crystal, symmetry, theory, interband ε_2 at 5 eV
Sn12Sb4Te3, "I4/mcm, tetragonal", ML-r2SCAN+rVV10, 3.83
Ta3AlNiIr4Rh, Cm, ML-r²SCAN, 14.4
Ba2CoZn2, "C2/m, monoclinic", ML-r²SCAN, 3.09
Zn2In5Sb5O2, "P4/mmm, tetragonal", ML-r²SCAN, 6.79
SrTaAl, "C2/m, monoclinic", ML-r²SCAN, 5.35
V5Se2S2, "C2/m, monoclinic", ML-r²SCAN, 7.41
Mg9Sn9Ge4Ru3Rh2, "P-62m, hexagonal", ML-r²SCAN, 9.3
CaAu4Al2, I4/mmm, ML-r²SCAN, 4.91
Ba6Ag5Mg, "Immm, orthorhombic", ML-r²SCAN, 3.63
Ca5Mg2Co, "I4/mcm, tetragonal", ML-r²SCAN, 2.26
YAgPd2In4, Amm2, ML-r²SCAN, 5.58
ZrFePd4, "F-43m, cubic", ML-r²SCAN, 7.40
InIrMo4, Cmmm, ML-r²SCAN, 13.8
Mg2In6Au, P-1, ML-r²SCAN, 1.61
SrBiZn2, "Cmcm, orthorhombic", ML-r²SCAN, 5.56
Ti4Rh4Pd5, "I4/m, tetragonal", ML-r²SCAN, 7.83
Au3Mg4Ge, "P4/mmm, tetragonal", ML-r²SCAN, 3.19
Ti3AlB8, "P-3m1, trigonal", ML-r²SCAN, 9.6
Mg7NiC16, "P6/mmm, hexagonal", ML-r²SCAN, 3.78
YLu4Si2, "P4_2/mnm, tetragonal", ML-r²SCAN, 7.31
LaCo4S4, C2/m, ML-r²SCAN, 5.79
Y4GeN3, "P6_3/mmc, hexagonal", ML-r²SCAN, 5.43
La5Pd5Au2, "C2/m, monoclinic", ML-r²SCAN, 7.36
Hf2IrCu2AuGa2, "P-4m2, tetragonal", ML-r²SCAN, 13.6
SrTi9Mn2InPd2Ru, "F-43m, cubic", ML-r²SCAN, 8.40
Ba12In3C4, Im-3, ML-r2SCAN+rVV10, 3.71
HfTi5C6, C2/m, ML-r²SCAN, 10.7
W4Co5Zn, "P4/mmm, tetragonal", ML-r²SCAN, 13.2
Ta3Nb2V, C2/m, ML-r²SCAN, 16.6
BaLa3Y23Sb16Te11, "P1, triclinic", ML-r2SCAN+rVV10, 9.5
Cr3CoGe3Ir15Rh2, Cm, ML-r²SCAN, 9.1
CsHf2Sc2In2Ir2, "P4/mmm, tetragonal", ML-r²SCAN, 8.44